Estimates, from a fitted model

ML-estimated band gap [eV]
CsAlSe₁.₂S₁.₈: 2.62
Ca₀.₇₅Cu₀.₂₅F₂: 4.72
GdNa0.5Rb0.5S2: 3.66
TeIrSb: 0.64
La₂CrCoO₆: 0.82
AuV₂BiS₈: 0.87
Sn₀.₉₉In₀.₀₂Ga₀.₀₀₄Al₀.₀₁₆Te: 0.28
Ce₀.₆₆Sm₀.₃₄O₁.₉: 3.16
Na₀.₂Rb₀.₈HgSbSe₃: 1.69
KV₁.₉₂P₀.₀₈I₃O₁₃: 2.28
RbS2: 2.46
InCuSnSe₄: 1.06
Na₁.₉₅P₀.₀₅HgO₂: 2.80
K₃Ta₂Tl₃Se₈ (C2/c): 1.83
Sn₀.₇₈Ba₀.₂₂S (Fm3̄m): 1.47
BaCaSe₂O₆: 4.83
GeSe0.98Te0.02: 1.11
Ba₃Al₂Ge₆O₁₈: 5.09
Hg₂MgBrC₃: 2.72
Cs₀.₁₁Rb₀.₈₉PbI₃: 1.97
ZnSe₀.₉₈Te₀.₀₂: 2.60
EuDy₀.₀₂Gd₁.₉₈S₄: 1.73
LaDy1.5Ho1.5S6: 2.17
Sr₃AsN: 1.21